Estimated by a model fitted to DFT

According to ML-r2SCAN+rVV10, Fd-3m LuRh2(100) on Pm-3m SrMnO3(100) (remark: this method failed a lab check: work of separation) has a work of interfacial separation of 3.73 J/m^2.

According to ML-r2SCAN+rVV10, 6H SiC(0001)B on I-42d MgSiAs2(100) has a work of interfacial separation of 2.6 J/m^2.

At the ML-r2SCAN+rVV10 level, Pmc2_1 InGaN2(010) [wurtzite (10-10)] on P-3m1 HfSe2(0001) shows a work of interfacial separation of 0.51 J/m^2.

According to ML-r2SCAN+rVV10, Imm2 Cu2SnTe3(101) on P-3m1 CaI2(0001) (remark: this method failed a lab check: work of separation) has a work of interfacial separation of 0.19 J/m^2.

According to ML-r2SCAN+rVV10, I-42d CuInSe2(101) on R-3m Bi2Se3(0001) has a work of interfacial separation of 0.22 J/m^2.

According to ML-r2SCAN+rVV10, P2_1/c Pt5Se4(001) on P6_3/mcm Hf5Ge3(10-10) has a work of interfacial separation of 3.27 J/m^2.

According to ML-r2SCAN+rVV10, Cmcm ScGe2(021) on Pm-3m SrTiO3(110) (remark: this method failed a lab check: work of separation) has a work of interfacial separation of 1.34 J/m^2.

According to ML-r2SCAN+rVV10, I4/mmm Pt2Si(112) on I4/mmm In(110) has a work of interfacial separation of 2.32 J/m^2.

At the ML-r2SCAN+rVV10 level, P63/mmc Ru(10-11) on P42/nmc ZrO2(101) (remark: this method failed a lab check: work of separation) shows a work of interfacial separation of 1.7 J/m^2.

According to ML-r2SCAN+rVV10, Im-3m W(111) on Fdd2 Sr3P4(010) (remark: this method failed a lab check: work of separation) has a work of interfacial separation of 2.16 J/m^2.

At the ML-r2SCAN+rVV10 level, P4/mmm CuAu(101) on Fm-3m ScB12(111) shows a work of interfacial separation of 3.2 J/m^2.

At the ML-r2SCAN+rVV10 level, P4_2/mnm SnO2(100) on Pmc2_1 AlInN2(100) [wurtzite (11-20)] shows a work of interfacial separation of 2.49 J/m^2.